Crystal; Symmetry; Functional; Result
monoclinic La₂O₃ (lanthanum oxide); C2/c; ML-hybrid DFT (HSE06); predicted E_g (direct) 5.22 eV
cubic CaO (100)/anosovite-type Ta₃N₅ (001) junction; -; ML-r2SCAN+rVV10; shortest interatomic distance across the interface 2.03 Å
orthorhombic MnRhAu₂; Pmc2₁; ML-DFT (r2SCAN); Debye-averaged speed of sound 2.06 km s⁻¹
trigonal PbCrPaO₆; P312; ML-DFT (r2SCAN); electron mass parallel to the c-axis 0.98 mₑ
monoclinic Ag₃Y(BO₃)₂; P2₁/c; ML-DFT (r2SCAN); C33 141 GPa
MgSn(LaO3)2; R-3; ML-r2SCAN+U; E 190 GPa
orthorhombic KRuSn₂; Cmcm; ML-DFT (r2SCAN); maximum Drude plasma frequency 4.44 eV
Ac6Ga4CuOs; P-6m2; ML-DFT (r2SCAN); DOS spin polarization at E_F -5 %